| crystal | space group | case | method | remark | result |
|---|---|---|---|---|---|
| Ta₅B₆/diamond(111) interface | - | - | ML-r2SCAN with HSE06 band edges | this method failed a lab check | Schottky barrier height for electrons 4.40 eV |
| triclinic MnNb₂F₁₂ | P1̄ | - | ML-r2SCAN+U+rVV10 | - | bulk modulus K 21.0 GPa |
| cubic Na₆Au₂O(100) surface | Fm3̄m | - | ML-r2SCAN+rVV10 | - | γ_surf 0.39 J/m² |
| Sn(101)/single-layer PtS₂ contact | - | - | ML-r2SCAN+rVV10 | - | unrelaxed work of separation W_sep 0.48 J/m² |
| LiInSi₂O₆ pyroxene(100) surface | - | from the bulk band edges | ML-HSE06 | - | VBM depth below vacuum 8.56 eV |
| In0.125Ga0.875As0.6875P0.3125/In0.0625Al0.5Ga0.4375As on GaAs(110) | - | - | ML-HSE06 + SOC | this method failed a lab check | valence band discontinuity ΔEv (positive if higher in In₀.₁₂₅Ga₀.₈₇₅As₀.₆₈₇₅P₀.₃₁₂₅) 0.14 eV |
| hexagonal Sr₂TeO₃ | P6₃/mmc | - | ML-r²SCAN | - | E_form -2.28 eV atom⁻¹ |
| crystalline HfTaAu₂/amorphous ZrO₂, interfacial oxygen 2 nm⁻² | - | - | ML-r²SCAN | a learned potential made the glass; this method failed a lab check | effective work function (EWF) 3.82 eV |
| orthorhombic NaSi₂N₃ | Cmc2₁ | - | ML-r²SCAN | - | high-frequency dielectric constant 3.97 |
| Na7Nb2O9 | P-1 | - | ML-r²SCAN | - | predicted Eg 1.76 eV |
| AlP/In0.5Ga0.5P on In0.5Ga0.5P(001) | - | - | ML-HSE06 + SOC | this method failed a lab check | conduction band discontinuity ΔEc (positive if higher in In₀.₅Ga₀.₅P) 0.46 eV |
| orthorhombic LaSbON₂(010) surface | Pna2₁ | - | ML-r²SCAN | - | VBM depth below vacuum 5.03 eV |